Rough figures, taken from calculations and perturbed at random

compound & space group & case & method & remark & result \\
\hline
monoclinic ZrO2 & - & Si_Zr-F_i complex & approximate HSE06 & Si_Zr–F_i can rearrange into a lower defect; F_i can rearrange into a lower defect & binding energy associated with Si_Zr(0) + F_i(-1) → Si_Zr–F_i(-1) 0.88 eV \\
4H-SiC & - & complex of the B_Si substitutional defect and the C vacancy at nearest-neighbour separation & approximate HSE06 & - & binding energy of the complex formed via B_Si(-1) + v_C(+1) → B_Si–v_C(0) 1.52 eV \\
wurtzite ZnO & - & F on O's site next to F on O's site & approximate HSE06 & - & charge-neutral pair binding energy -0.4 eV \\
wurtzite GaN & - & cadmium replacing a gallium atom next to a fluorine atom at an interstitial site & approximate HSE06 & Cd_Ga–F_i can rearrange into a lower defect; F_i can rearrange into a lower defect & binding energy (positive if they attract) (Cd_Ga(-1) + F_i(0) → Cd_Ga–F_i(-1)) 0.12 eV \\
β-Ga2O3 & - & nearest-neighbour pair of the In-on-Ga substitution and the F_O substitutional defect & approximate HSE06 & - & neutral complex dissociation energy -0.46 eV \\
HfZrO4 & Pc & Sc_Hf substitution paired with an extra, interstitial H atom, an ordered alloy & approximate HSE06 & - & complex binding energy with E_F at the conduction band's bottom 0.31 eV \\
diamond cubic Si & Fd-3m & single H interstitial directly beside F at an interstitial site & approximate HSE06 & - & binding energy (positive if they attract) (between neutral defects) 1.75 eV \\
monoclinic HfO2 & - & nearest-neighbor pair of a F_i interstitial and In in place of one Hf atom & approximate HSE06 & In_Hf–F_i(0) can rearrange into a lower defect; the host may rearrange around In_Hf–F_i(0); In_Hf–F_i can rearrange into a lower defect; the host may rearrange around F_i(0); F_i can rearrange into a lower defect & neutral complex dissociation energy 1.45 eV \\
α-quartz SiO2 & - & nearest-neighbour configuration of the O interstitial and a single O interstitial & approximate HSE06 & - & binding energy (positive if they attract) (O_i(0) + O_i(0) → O_i–O_i(0)) 1.75 eV \\
ZrSiO4 & I41/amd & La_Zr-Y_Zr complex & approximate HSE06 & a lower state of La_Zr–Y_Zr(+1) may be missing & binding energy (positive if they attract) (La_Zr(+1) + Y_Zr(0) → La_Zr–Y_Zr(+1)) 0.46 eV \\
germanium & - & first-neighbour pair formed by C occupying one Ge site and a vacant Ge site & approximate HSE06 & - & energy gain upon C_Ge(0) + v_Ge(0) → C_Ge–v_Ge(0) 0.24 eV \\
cubic In2O3 & - & N on O's site next to Zr on In's site & approximate HSE06 & N_O–Zr_In(+3) has rearranged away from the named sites & fixed-charge binding energy (q = +3) -0.54 eV \\
wurtzite AlN & - & Hf_Al substitutional defect and one Hf atom in place of a host Al atom side by side & approximate HSE06 & - & binding energy (positive if they attract) (between neutral defects) 1.08 eV \\
tetragonal SrTiO3 & - & nearest-neighbour configuration of the Ti vacancy and the Nb-on-Ti substitution & approximate HSE06 & sensitive to the host's soft mode; the perfect host can distort, which the reference lacks; the host may rearrange around Nb_Ti–v_Ti(0); Nb_Ti–v_Ti can rearrange into a lower defect; the host may rearrange around v_Ti(0); v_Ti can rearrange into a lower defect & binding energy, neutral complex from neutral partners 1.83 eV \\
α-Al2O3 & R-3c & F_O-Ge_Al complex & approximate HSE06 & some electrons of F_O–Ge_Al(-3) may be the host's own & binding energy of the complex formed via F_O(-1) + Ge_Al(-2) → F_O–Ge_Al(-3) 2.18 eV \\
periclase (MgO) & - & empty Mg lattice site and substitutional Al on the Mg site side by side & approximate HSE06 & - & stabilization energy of the pair in Al_Mg(+1) + v_Mg(-2) → Al_Mg–v_Mg(-1) 0.77 eV \\